{"formula": "AlTi4Ni2N8 (aluminum titanium nickel nitride)", "sg": "R3m, No. 160", "xc": "ML-DFT-PBEsol", "estimated band gap [eV]": 0.0}
{"formula": "Ir(110)/single-layer h-BN", "xc": "ML-r2SCAN+rVV10", "unrelaxed work of separation [J/m²]": 1.0}
{"formula": "Yb2C3", "sg": "I-43d", "case": "(211) surface", "xc": "ML-DFT-r2SCAN", "surface energy [J/m²]": 1.2}
{"formula": "Sr0.5Ca0.5SnO3/Ba0.5Pb0.5HfO3 on NaNbO3(001)", "xc": "an ML model of a dielectric-dependent hybrid+SOC", "remark": "this method failed a lab check", "hole barrier from the first layer into the second [eV]": -1.3}
{"formula": "Al2AsP", "sg": "I-42d, No. 122", "case": "phosphorus on the aluminum site, Δμ at the growth limit of lowest defect ΔHf", "xc": "ML-r2SCAN+rVV10 with HSE06 band edges", "remark": "further charges may be stable", "formation energy with Fermi level in mid gap [eV]": 1.9}
{"formula": "Sr2RuGe3", "sg": "P-62m", "case": "(10-10) surface", "xc": "ML-r2SCAN+rVV10", "surface energy [J/m²]": 0.9}
{"formula": "melt-quenched amorphous Fe45W29Al9B17", "xc": "ML-DFT-r2SCAN", "remark": "a learned potential made the glass", "density [g/cm³]": 11.2}
{"formula": "Y4SiO8", "sg": "Pnma", "case": "Ge on Si's site", "xc": "ML-DFT-HSE06", "remark": "further charges may be stable", "transition level above valence band (+1/0) [eV]": 0.6}